Surrogate-model predictions

- BaHI (001) with a Hf₂Ge (211) overlayer: estimated r2SCAN+rVV10 (remark: this method failed a lab check: work of separation) ideal work of separation (W_sep) 0.53 J/m²
- Ti (101̄0) with a β-W (110) overlayer: estimated r2SCAN+rVV10 ideal work of separation (W_sep) 5.23 J/m²
- Re (101̄0) with a PdSb₂ (111) overlayer: estimated r2SCAN+rVV10 ideal work of separation (W_sep) 2.96 J/m²
- CuAu (101) coating on rock salt-type SrO (001): estimated r2SCAN+rVV10 (remark: this method failed a lab check: a work of adhesion's change between two substrates) separation work 0.9 J/m²
- Mo₅Si₃ (110) with a Co₂B (101) overlayer: estimated r2SCAN+rVV10 ideal work of separation (W_sep) 4.77 J/m²
- Fe (100) with an AlB₂ (101̄2) overlayer: estimated r2SCAN+rVV10 ideal work of separation (W_sep) 4.09 J/m²
- TiSb₂ (110) with a TaO₂ (101) overlayer: estimated r2SCAN+rVV10 ideal work of separation (W_sep) 1.63 J/m²
- Ca (100) with a Cr₂AlC (0001) overlayer: estimated r2SCAN+rVV10 ideal work of separation (W_sep) 2.26 J/m²
- CaGa₂As₂ (101̄4) with an YRh₂ (100) overlayer: estimated r2SCAN+rVV10 (remark: this method failed a lab check: work of separation) ideal work of separation (W_sep) 2.22 J/m²
- La₄Ti₃O₁₂ (011̄2) with a Ta₄AlC₃ (0001) overlayer: estimated r2SCAN+rVV10 (remark: this method failed a lab check: work of separation) ideal work of separation (W_sep) 1.5 J/m²
- Ag₃Sn (001) with a ScS (100) overlayer: estimated r2SCAN+rVV10 ideal work of separation (W_sep) 1.04 J/m²
- CuAu(101) on N-ended Ta2N(11−21) (ε-Fe2N structure): estimated r2SCAN+rVV10 (remark: this method has passed no lab check, and failed one on pairs that react) separation work 1.98 J/m²
- ZnO₂H₂ (001) with a RuP₂ (010) overlayer: estimated r2SCAN+rVV10 ideal work of separation (W_sep) 1.29 J/m²
- P21212 Pd7Se4(100) on Pnma NiGe(101): estimated r2SCAN+rVV10 ideal work of separation (W_sep) 2.47 J/m²
- SrBi₂Ta₂O₉ (100) with a Ba₂MgWO₆ (100) overlayer: estimated r2SCAN+rVV10 ideal work of separation (W_sep) 1.62 J/m²
- trigonal La₂O₃ (0001) with a K₂O (111) overlayer: estimated r2SCAN+rVV10 ideal work of separation (W_sep) 0.31 J/m²
- Y(0001) on GaN(11−20) (wurtzite structure): estimated r2SCAN+rVV10 (remark: this method failed its lab check) separation work 2.86 J/m²
- rhombohedral Al₂O₃ (0001) with a ScSi (010) overlayer: estimated r2SCAN+rVV10 (remark: this method failed a lab check: work of separation) ideal work of separation (W_sep) 1.9 J/m²
- Im-3m Li(111) on I4/mcm Zr2Si(101): estimated r2SCAN+rVV10 ideal work of separation (W_sep) 1.83 J/m²
- Pbcn FeAl3Si2(110) on Fd-3m LaPt2(111): estimated r2SCAN+rVV10 ideal work of separation (W_sep) 3.03 J/m²
- Ag (001) coating on HfO₂ (001) (tetragonal zirconia type): estimated r2SCAN+rVV10 (remark: this method failed a lab check: a work of adhesion's change between two substrates) separation work 0.69 J/m²
- Pd₂B (010) with a V₃S (101) overlayer: estimated r2SCAN+rVV10 ideal work of separation (W_sep) 3.13 J/m²
- Pm-3m Pd3Sn(100) on Cmcm Sr3Sn2O7(100): estimated r2SCAN+rVV10 (remark: this method failed a lab check: work of separation) ideal work of separation (W_sep) 1.06 J/m²
- Ag₃Sn (001) with a Be (0001) overlayer: estimated r2SCAN+rVV10 ideal work of separation (W_sep) 1.7 J/m²